ML estimates for possibly hypothetical materials

Compound; Symmetry; System; Method; Remark; Formation energy with Fermi level at valence band top (charge +2) [eV]
ZnAl14P16; I-42m; Zn vacancy, in the growth that favours it most; ML-r2SCAN with HSE06 band edges; further charges may be stable; 1.95
YSb3Se6; P21/c; Y interstitial (Y_i), under the most favorable growth conditions for the defect; ML-r2SCAN+rVV10 with HSE06 band edges; further charges may be stable; 1.35
Cu2AlGaS4; I-4; Er on Cu's site, in the growth that favours it most; ML-r2SCAN with HSE06 band edges; further charges may be stable; 0.28
GeF2; I41/a; Ge interstitial (Ge_i), under the most favorable growth conditions for the defect; ML-r2SCAN with HSE06 band edges; further charges may be stable; -2.09
SnSrS3; Pm-3m; Sr interstitial (Sr_i), under the most favorable growth conditions for the defect; ML-r2SCAN with HSE06 band edges; further charges may be stable; 0.52
Zn2TeSe; P3m1; Zn-site Co (CoZn), under the most favorable growth conditions for the defect; ML-r2SCAN+rVV10 with HSE06 band edges; further charges may be stable; 1.36
TmKS2; R-3m; S-site P (PS), under the most favorable growth conditions for the defect; ML-r2SCAN+rVV10 with HSE06 band edges; further charges may be stable; 0.32
TiCa2O4; P21/c; Ca vacancy (VCa), under the most favorable growth conditions for the defect; ML-r2SCAN with HSE06 band edges; further charges may be stable; 2.12
K3POSe3; Cm; K-site Cr (CrK), under the most favorable growth conditions for the defect; ML-r2SCAN with HSE06 band edges; further charges may be stable; 1.34
AlAgTeS; I212121; S vacancy (VS), under the most favorable growth conditions for the defect; ML-r2SCAN+rVV10 with HSE06 band edges; further charges may be stable; 0.60
MgO; F-43m; Mg vacancy (VMg), under the most favorable growth conditions for the defect; ML-r2SCAN with HSE06 band edges; further charges may be stable; 3.78
ZnTbCsSe3; Cmcm; Zn vacancy (VZn), under the most favorable growth conditions for the defect; ML-r2SCAN+rVV10 with HSE06 band edges; further charges may be stable; 1.09